compound & theory & remark & result \\
\hline
Si$_{1-x}$Ge$_{x}$ (x = 0.875)–Si$_{1-x}$Ge$_{x}$ (x = 0.9375) heterointerface on Si$_{0.65625}$Ge$_{0.34375}$(001) & ML-HSE06+SOC & this method failed a lab check & conduction-band edge of Si$_{0.0625}$Ge$_{0.9375}$ above that of Si$_{0.125}$Ge$_{0.875}$ 0.0 eV \\
Hg$_{x}$Cd$_{1-x}$Te (x = 0.3125)–Cd$_{x}$Mg$_{1-x}$Te (x = 0.8125) heterointerface on CdTe(001) & ML-HSE06+SOC & this method failed a lab check & conduction-band edge of Cd$_{0.8125}$Mg$_{0.1875}$Te above that of Hg$_{0.3125}$Cd$_{0.6875}$Te 0.6 eV \\
Al0.125Ga0.875N/In0.125Al0.5Ga0.375N on GaN(0001) & ML-HSE06+SOC & this method failed a lab check & conduction-band edge of In$_{0.125}$Al$_{0.5}$Ga$_{0.375}$N above that of Al$_{0.125}$Ga$_{0.875}$N 0.0 eV \\
Hg0.25Mg0.75S0.0625Se0.9375/In0.5Al0.4375Ga0.0625P0.8125Sb0.1875 on Zn0.1875Mg0.8125Se(110) & ML-HSE06+SOC & this method failed a lab check & conduction-band edge of In$_{0.5}$Al$_{0.4375}$Ga$_{0.0625}$P$_{0.8125}$Sb$_{0.1875}$ above that of Hg$_{0.25}$Mg$_{0.75}$S$_{0.0625}$Se$_{0.9375}$ 0.4 eV \\
In$_{0.8125}$Ga$_{0.1875}$As$_{0.6875}$P$_{0.3125}$–ZnSe$_{1-x}$Te$_{x}$ (x = 0.5625) heterointerface on In$_{0.75}$Al$_{0.25}$As(001) & ML-HSE06+SOC & this method failed a lab check & conduction-band edge of ZnSe$_{0.4375}$Te$_{0.5625}$ above that of In$_{0.8125}$Ga$_{0.1875}$As$_{0.6875}$P$_{0.3125}$ 1.0 eV \\
Al0.6875Ga0.3125N/In0.125Al0.875N on GaN(0001) & ML-HSE06+SOC & this method failed a lab check & conduction-band edge of In$_{0.125}$Al$_{0.875}$N above that of Al$_{0.6875}$Ga$_{0.3125}$N -0.2 eV \\
ZnSe/InP on InP(001) & ML-HSE06+SOC & this method failed a lab check & conduction-band edge of InP above that of ZnSe -0.3 eV \\
Si0.5Ge0.5/Al0.9375Ga0.0625P on In0.5Al0.5P(001) & ML-HSE06+SOC & this method failed a lab check & conduction-band edge of Al$_{0.9375}$Ga$_{0.0625}$P above that of Si$_{0.5}$Ge$_{0.5}$ -0.2 eV \\
Al$_{x}$Ga$_{1-x}$Sb (x = 0.1875)–Al$_{0.375}$Ga$_{0.625}$As$_{0.375}$Sb$_{0.625}$ heterointerface on In$_{0.25}$Ga$_{0.75}$Sb(001) & ML-HSE06+SOC & this method failed a lab check & conduction-band edge of Al$_{0.375}$Ga$_{0.625}$As$_{0.375}$Sb$_{0.625}$ above that of Al$_{0.1875}$Ga$_{0.8125}$Sb -0.1 eV \\
In$_{0.25}$Al$_{0.75}$As$_{0.8125}$Sb$_{0.1875}$–Hg$_{x}$Cd$_{1-x}$S (x = 0.5) heterointerface on GaAs$_{0.0625}$Sb$_{0.9375}$(001) & ML-HSE06+SOC & this method failed a lab check & conduction-band edge of Hg$_{0.5}$Cd$_{0.5}$S above that of In$_{0.25}$Al$_{0.75}$As$_{0.8125}$Sb$_{0.1875}$ -1.1 eV \\
In0.0625Al0.4375Ga0.5N/Mg0.25Cd0.125Zn0.625O on GaN(10−10) & ML-HSE06+SOC & this method failed a lab check & conduction-band edge of Mg$_{0.25}$Cd$_{0.125}$Zn$_{0.625}$O above that of In$_{0.0625}$Al$_{0.4375}$Ga$_{0.5}$N -0.6 eV \\
Si$_{1-x}$Ge$_{x}$ (x = 0.65625)–ZnSe$_{1-x}$Te$_{x}$ (x = 0.625) heterointerface on AlSb(001) & ML-HSE06+SOC & this method failed a lab check & conduction-band edge of ZnSe$_{0.375}$Te$_{0.625}$ above that of Si$_{0.34375}$Ge$_{0.65625}$ 0.9 eV \\
Cd$_{0.25}$Mg$_{0.75}$S$_{0.0625}$Se$_{0.9375}$–In$_{0.25}$Al$_{0.75}$As$_{0.75}$Sb$_{0.25}$ heterointerface on ZnSe$_{0.5}$Te$_{0.5}$(110) & ML-HSE06+SOC & this method failed a lab check & conduction-band edge of In$_{0.25}$Al$_{0.75}$As$_{0.75}$Sb$_{0.25}$ above that of Cd$_{0.25}$Mg$_{0.75}$S$_{0.0625}$Se$_{0.9375}$ 0.3 eV \\
In$_{x}$Ga$_{1-x}$As (x = 0.5625)–Al$_{0.0625}$Ga$_{0.9375}$As$_{0.125}$P$_{0.875}$ heterointerface on GaAs(110) & ML-HSE06+SOC & this method failed a lab check & conduction-band edge of Al$_{0.0625}$Ga$_{0.9375}$As$_{0.125}$P$_{0.875}$ above that of In$_{0.5625}$Ga$_{0.4375}$As 0.5 eV \\
Al0.9375Ga0.0625As0.125P0.875/In0.6875Al0.1875Ga0.125As0.5P0.5 on GaAs(001) & ML-HSE06+SOC & this method failed a lab check & conduction-band edge of In$_{0.6875}$Al$_{0.1875}$Ga$_{0.125}$As$_{0.5}$P$_{0.5}$ above that of Al$_{0.9375}$Ga$_{0.0625}$As$_{0.125}$P$_{0.875}$ 0.1 eV \\
Al$_{0.3125}$Ga$_{0.6875}$As$_{0.8125}$Sb$_{0.1875}$–AlP$_{1-x}$Sb$_{x}$ (x = 0.625) heterointerface on InP(001) & ML-HSE06+SOC & this method failed a lab check & conduction-band edge of AlP$_{0.375}$Sb$_{0.625}$ above that of Al$_{0.3125}$Ga$_{0.6875}$As$_{0.8125}$Sb$_{0.1875}$ 0.2 eV \\